Output of a DFT surrogate for known or invented materials

According to ML-r2SCAN+rVV10, amorphous yttrium zinc gallium oxide (Y₀.₆₉Zn₀.₂₃Ga₀.₀₈O₁.₃₈₅) (remark: a learned potential made the glass) has a formation energy of -3.2 eV/atom.
According to ML-r2SCAN, amorphous Mo-Si-Ti (20 at.% Si and 8 at.% Ti, balance Mo) (remark: a learned potential made the glass) has a formation energy of 0.0 eV/atom.
According to ML-r2SCAN+rVV10, amorphous aluminum hafnium yttrium tungsten oxide (Al₀.₄₅Hf₀.₂₂Y₀.₁₈W₀.₁₅O₁.₈₃₅) (remark: a learned potential made the glass) has a formation energy of -3.3 eV/atom.
At the ML-r2SCAN+rVV10 level, amorphous Ge8Sb9Te83 (remark: a learned potential made the glass) shows a formation energy of 0.1 eV/atom.
According to ML-r2SCAN+rVV10, amorphous indium niobium aluminum zirconium oxide (In₀.₃₆Nb₀.₂₇Al₀.₂₃Zr₀.₁₄O₁.₈₄) (remark: a learned potential made the glass) has a formation energy of -2.7 eV/atom.
According to ML-r2SCAN+rVV10, amorphous titanium lead bismuth lanthanum oxide (Ti₀.₃₆Pb₀.₂₆Bi₀.₂₁La₀.₁₇O₁.₅₅) (remark: a learned potential made the glass) has a formation energy of -2.6 eV/atom.
According to ML-r2SCAN+rVV10, amorphous Ge-Te-Se (34 at.% Te and 25 at.% Se, balance Ge) (remark: a learned potential made the glass) has a formation energy of 0.0 eV/atom.
At the ML-r2SCAN+rVV10 level, amorphous B50Si30W20 oxide (remark: a learned potential made the glass) shows a formation energy of -2.5 eV/atom.
At the ML-r2SCAN+rVV10 level, amorphous Al73Ca24Y3 oxynitride with 38% N (remark: a learned potential made the glass) shows a formation energy of -2.5 eV/atom.
At the ML-r2SCAN+rVV10 level, amorphous Ge-Te-S-Se (38 at.% Te, 13 at.% S and 11 at.% Se, balance Ge) (remark: a learned potential made the glass) shows a formation energy of 0.0 eV/atom.
According to ML-r2SCAN, amorphous Ca73Zr15Fe12 (remark: a learned potential made the glass) has a formation energy of 0.2 eV/atom.
According to ML-r2SCAN+rVV10, amorphous ScON (41.5 at.% Sc, 50.9 at.% O and 7.6 at.% N) (remark: a learned potential made the glass) has a formation energy of -3.5 eV/atom.
According to ML-r2SCAN, amorphous La-Si (43 at.% Si, balance La) (remark: a learned potential made the glass) has a formation energy of -0.6 eV/atom.
According to ML-r2SCAN, amorphous Ni-B-Co (33 at.% B and 22 at.% Co, balance Ni) (remark: a learned potential made the glass) has a formation energy of -0.1 eV/atom.
At the ML-r2SCAN+rVV10 level, amorphous aluminum phosphorus hafnium tin oxide (Al₀.₆₄P₀.₁₇Hf₀.₁₂Sn₀.₀₇O₁.₇₆₅) (remark: a learned potential made the glass) shows a formation energy of -3.0 eV/atom.
At the ML-r2SCAN level, amorphous Fe-Ge-B (7 at.% Ge and 5 at.% B, balance Fe) (remark: a learned potential made the glass) shows a formation energy of 0.1 eV/atom.
At the ML-r2SCAN+rVV10 level, amorphous Se-Sb-P (36 at.% Sb and 7 at.% P, balance Se) (remark: a learned potential made the glass) shows a formation energy of -0.2 eV/atom.
According to ML-r2SCAN+rVV10, amorphous zinc gallium germanium oxide (Zn₀.₅₄Ga₀.₃₇Ge₀.₀₉O₁.₂₇₅) (remark: a learned potential made the glass) has a formation energy of -1.8 eV/atom.
According to ML-r2SCAN+rVV10, amorphous N-Fe (9 at.% Fe, balance N, 2.745 g/cc) (remark: a learned potential made the glass) has a formation energy of 0.2 eV/atom.
At the ML-r2SCAN+rVV10 level, amorphous Se-Sb-Ge-Te (25 at.% Sb, 20 at.% Ge and 12 at.% Te, balance Se) (remark: a learned potential made the glass) shows a formation energy of -0.1 eV/atom.
At the ML-r2SCAN+rVV10 level, amorphous Ge-Hf-Ti-O (cation ratio Ge:Hf:Ti = 63:32:5) (remark: a learned potential made the glass) shows a formation energy of -2.4 eV/atom.
At the ML-r2SCAN+rVV10 level, amorphous Te-Se-Sb-S (30 at.% Se, 19 at.% Sb and 14 at.% S, balance Te) (remark: a learned potential made the glass) shows a formation energy of 0.0 eV/atom.
According to ML-r2SCAN+rVV10, amorphous Se-Te-Ge (32 at.% Te and 29 at.% Ge, balance Se) (remark: a learned potential made the glass) has a formation energy of -0.1 eV/atom.
According to ML-r2SCAN+rVV10, amorphous hafnium zirconium lead germanium oxide (Hf₀.₆₂Zr₀.₂₁Pb₀.₁₁Ge₀.₀₆O₁.₈₉) (remark: a learned potential made the glass) has a formation energy of -3.4 eV/atom.